Task: estimate the ML-r2SCAN with HSE06's shift result for Si$_{0.56}$Ti$_{0.31}$Zr$_{0.13}$O$_2$ glass (remark: a learned potential made the glass; this method failed a lab check).
Answer: predicted optical band gap E$_g$ from the Tauc plot 4.64 eV

Q: What does ML-r2SCAN with HSE06's shift give for amorphous Si76Ta24 oxynitride with 27% N (remark: a learned potential made the glass; this method failed a lab check)?
A: The predicted optical band gap E$_g$ from the Tauc plot is 3.95 eV.

Task: estimate the ML-r2SCAN with HSE06's shift result for NbZrO$_x$N$_y$ glass (Nb:Zr = 96:4, O:N = 71:29) (remark: a learned potential made the glass; this method failed a lab check).
Answer: predicted optical band gap E$_g$ from the Tauc plot 3.18 eV

Q: What does ML-r2SCAN with HSE06's shift give for amorphous Al53Hf31Si16 oxide (remark: a learned potential made the glass; this method failed a lab check)?
A: The predicted optical band gap E$_g$ from the Tauc plot is 5.95 eV.

Q: What does ML-r2SCAN with HSE06's shift give for Sb$_{0.32}$Te$_{0.19}$Se$_{0.49}$ glass (remark: a learned potential made the glass; this method failed a lab check)?
A: The predicted optical band gap E$_g$ from the Tauc plot is 0.98 eV.

Task: estimate the ML-r2SCAN with HSE06's shift result for amorphous Si47Na30Al20B3 oxide (remark: a learned potential made the glass; this method failed a lab check).
Answer: predicted optical band gap E$_g$ from the Tauc plot 6.04 eV

Q: What does ML-r2SCAN with HSE06's shift give for Hf$_{0.73}$Al$_{0.13}$Ta$_{0.11}$Zr$_{0.03}$O$_{1.99}$ glass (remark: a learned potential made the glass; this method failed a lab check)?
A: The predicted optical band gap E$_g$ from the Tauc plot is 5.11 eV.

Task: estimate the ML-r2SCAN with HSE06's shift result for amorphous Si58La40B2 oxide (remark: a learned potential made the glass; this method failed a lab check).
Answer: predicted optical band gap E$_g$ from the Tauc plot 6.43 eV

Q: What does ML-r2SCAN with HSE06's shift give for Ca$_{0.47}$Ta$_{0.31}$Ga$_{0.22}$O$_{1.575}$ glass (remark: a learned potential made the glass; this method failed a lab check)?
A: The predicted optical band gap E$_g$ from the Tauc plot is 5.12 eV.

Q: What does ML-r2SCAN with HSE06's shift give for Ge$_{0.32}$Si$_{0.16}$Te$_{0.46}$Se$_{0.06}$ glass (remark: a learned potential made the glass; this method failed a lab check)?
A: The predicted optical band gap E$_g$ from the Tauc plot is 0.68 eV.

Q: What does ML-r2SCAN with HSE06's shift give for Si$_{0.32}$Zr$_{0.25}$Ba$_{0.25}$Ti$_{0.18}$O$_{1.75}$ glass (remark: a learned potential made the glass; this method failed a lab check)?
A: The predicted optical band gap E$_g$ from the Tauc plot is 4.68 eV.

Q: What does ML-r2SCAN with HSE06's shift give for La$_{0.42}$Si$_{0.35}$Y$_{0.13}$Al$_{0.1}$O$_{1.675}$ glass (remark: a learned potential made the glass; this method failed a lab check)?
A: The predicted optical band gap E$_g$ from the Tauc plot is 6.07 eV.

Task: estimate the ML-r2SCAN with HSE06's shift result for Ge$_{0.77}$As$_{0.18}$Te$_{0.05}$ glass (remark: a learned potential made the glass; this method failed a lab check).
Answer: predicted optical band gap E$_g$ from the Tauc plot 0.39 eV

Q: What does ML-r2SCAN with HSE06's shift give for As$_{0.36}$Te$_{0.49}$S$_{0.15}$ glass (remark: a learned potential made the glass; this method failed a lab check)?
A: The predicted optical band gap E$_g$ from the Tauc plot is 0.79 eV.

Q: What does ML-r2SCAN with HSE06's shift give for Ga$_{0.31}$Sn$_{0.1}$Te$_{0.16}$Se$_{0.43}$ glass (remark: a learned potential made the glass; this method failed a lab check)?
A: The predicted optical band gap E$_g$ from the Tauc plot is 1.16 eV.

Q: What does ML-r2SCAN with HSE06's shift give for TiAlCaO$_x$N$_y$ glass (Ti:Al:Ca = 73:17:10, O:N = 69:31) (remark: a learned potential made the glass; this method failed a lab check)?
A: The predicted optical band gap E$_g$ from the Tauc plot is 3.30 eV.

Q: What does ML-r2SCAN with HSE06's shift give for Ge$_{0.22}$Si$_{0.13}$P$_{0.07}$Te$_{0.58}$ glass (remark: a learned potential made the glass; this method failed a lab check)?
A: The predicted optical band gap E$_g$ from the Tauc plot is 0.66 eV.

Task: estimate the ML-r2SCAN with HSE06's shift result for Ti$_{0.37}$As$_{0.02}$Sb$_{0.49}$Te$_{0.12}$ glass (remark: a learned potential made the glass; this method failed a lab check).
Answer: predicted optical band gap E$_g$ from the Tauc plot 1.46 eV

Task: estimate the ML-r2SCAN with HSE06's shift result for amorphous Al82Hf11Si7 oxide (remark: a learned potential made the glass; this method failed a lab check).
Answer: predicted optical band gap E$_g$ from the Tauc plot 5.99 eV

Q: What does ML-r2SCAN with HSE06's shift give for As$_{0.12}$Te$_{0.61}$Se$_{0.27}$ glass (remark: a learned potential made the glass; this method failed a lab check)?
A: The predicted optical band gap E$_g$ from the Tauc plot is 0.66 eV.

Q: What does ML-r2SCAN with HSE06's shift give for Zn$_{0.72}$Si$_{0.21}$W$_{0.07}$O$_{1.35}$ glass (remark: a learned potential made the glass; this method failed a lab check)?
A: The predicted optical band gap E$_g$ from the Tauc plot is 3.55 eV.

Q: What does ML-r2SCAN with HSE06's shift give for Ge$_{0.09}$Si$_{0.19}$Sb$_{0.05}$Se$_{0.67}$ glass (remark: a learned potential made the glass; this method failed a lab check)?
A: The predicted optical band gap E$_g$ from the Tauc plot is 1.93 eV.

Q: What does ML-r2SCAN with HSE06's shift give for B$_{0.69}$Te$_{0.31}$O$_{1.655}$ glass (remark: a learned potential made the glass; this method failed a lab check)?
A: The predicted optical band gap E$_g$ from the Tauc plot is 4.07 eV.

Task: estimate the ML-r2SCAN with HSE06's shift result for Ga$_{0.3}$As$_{0.08}$Te$_{0.56}$Se$_{0.06}$ glass (remark: a learned potential made the glass; this method failed a lab check).
Answer: predicted optical band gap E$_g$ from the Tauc plot 0.85 eV